The numbers that follow are not calculations or measurements: all are machine-learned estimates of what the specified method would give. Some random noise has been added.

Method: ML-r2SCAN; property: relaxed interfacial work of separation; structure: the Au(111)/B-ended rhenium diboride-type ReB2(0001) interface after the addition of C at a dose of 3.9e14 cm^-2 (remark: not checked against measurements); value: about 0.43 J/m².
Estimated association energy (energy released on pairing, with all species neutral) for zinc-blende BAs containing the Ru_i defect and an empty B lattice site as nearest neighbours (ML-HSE06): 4.43 eV.
The entry for a single S atom replacing N next to the Li_i defect in AlN records the ML-HSE06 pair binding strength (energy by which the neutral pair lies below its separate neutral constituents) as 0.6 eV.
Modelling the 1NN complex of the Nb_i defect with Se substituting for As in zinc-blende AlAs (remark: all defects neutral) with ML-HSE06, one finds that the binding energy is 0.1 eV.
In the case of Ag(001) bonded to rutile-type MgF2(110) with 1.1e15 F atoms per square centimetre in between (remark: not checked against measurements), the relaxed work of adhesion from ML-r2SCAN is 0.84 J/m².
For the neutral-pair binding energy (positive when the pair is more stable than its separate neutral parts) for the Zr_i defect in the first coordination shell of Pt at an interstitial site in SiGe, the ML-HSE06 value is 1.4 eV.
Note on the Cu_i defect at the interface between Cu and Si(110) (remark: an idealized interface): segregation energy per atom (most stable interface position minus a position inside the semiconductor) with ML-r2SCAN is -1.5 eV.
The ML-HSE06 prediction for the defect binding energy (pair and separate parts all uncharged, positive means bound) of Mn at a site normally held by Si with a vacancy on the Si sublattice as its nearest neighbour in β-Si3N4 is 3.07 eV.
The entry for a defect pair in ZnTe with C at a site normally held by Te next to one H atom in place of a host Te atom records the ML-HSE06 neutral complex binding energy as 0.9 eV.
The short answer is that the ML-r2SCAN relaxed separation work for the Cu(111)/Hf-ended HfB2(0001) (aluminium diboride structure) junction incorporating P at 2/3 monolayer coverage (remark: not checked against measurements) is about 1.82 J/m2.
As for one O atom in an interstitial position in the interfacial region of ScNi2Ga/Si(001) (remark: an idealized interface), the segregation energy (energy change on moving the dopant from inside the semiconductor to its most stable interface site) with ML-r2SCAN comes out at -0.8 eV.
